Surrogate-model predictions for known or invented materials (not calculations)

With ML-r²SCAN+rVV10 with HSE06 band edges, we obtain for the MgSiN2(100) (β-NaFeO2 structure)/Au(111) interface an electron Schottky barrier of 3.67 eV.

Calculations on the ZrO2(110) (polar orthorhombic hafnia structure)/Li(110) interface with ML-r²SCAN+rVV10 with HSE06 band edges yield an electron Schottky barrier of 0.92 eV.

With ML-r²SCAN+rVV10 with HSE06 band edges, we obtain for Sr(001) on YF3(001) (β-YF3 structure) an electron Schottky barrier of 2.19 eV.

Calculations on the LaGaO3(120) (orthorhombic perovskite structure)/La(111) interface with ML-r²SCAN+rVV10 with HSE06 band edges yield an electron Schottky barrier of 1.53 eV.

With ML-r²SCAN+rVV10 with HSE06 band edges, we obtain for the SiO2(111) (α-cristobalite structure)/V(110) interface an electron Schottky barrier of 3.70 eV.

With ML-r²SCAN+rVV10 with HSE06 band edges, we obtain for Ni(001) on CaZrO3(001) (orthorhombic perovskite structure) an electron Schottky barrier of 1.85 eV.

Calculations on the Al-ended LiAlO2(101) (γ-LiAlO2 structure)/Pt(001) interface with ML-r²SCAN+rVV10 with HSE06 band edges yield an electron Schottky barrier of 3.82 eV.

With ML-r²SCAN+rVV10 with HSE06 band edges, we obtain for the NaTaO3(120) (orthorhombic perovskite structure)/Sn(100) interface an electron Schottky barrier of -0.07 eV.

With ML-r²SCAN+rVV10 with HSE06 band edges, we obtain for the Bi2O3(−101) (bismite structure)/Cr(110) interface an electron Schottky barrier of 1.06 eV.

With ML-r²SCAN+rVV10 with HSE06 band edges, we obtain for the Li2O(111) (antifluorite structure)/CuAu(101) interface an electron Schottky barrier of 5.21 eV.

Calculations on the LiF(001) (rock salt structure)/Cu3Au(111) interface with ML-r²SCAN+rVV10 with HSE06 band edges yield an electron Schottky barrier of 6.42 eV.

Calculations on the KBr(110) (rock salt structure)/Re(0001) interface with ML-r²SCAN+rVV10 with HSE06 band edges yield an electron Schottky barrier of 2.06 eV.

Calculations on the CdF2(111) (fluorite structure)/Ca(001) interface with ML-r²SCAN+rVV10 with HSE06 band edges yield an electron Schottky barrier of -0.12 eV.

With ML-r²SCAN+rVV10 with HSE06 band edges, we obtain for the CaF2(111) (fluorite structure)/CuPd(110) interface an electron Schottky barrier of 4.21 eV.

With ML-r²SCAN+rVV10 with HSE06 band edges, we obtain for Nb(110) on InTaO4(010) (wolframite structure) an electron Schottky barrier of 1.15 eV.

With ML-r²SCAN+rVV10 with HSE06 band edges, we obtain for the SnO2(101) (rutile structure)/Cr(110) interface an electron Schottky barrier of -0.37 eV.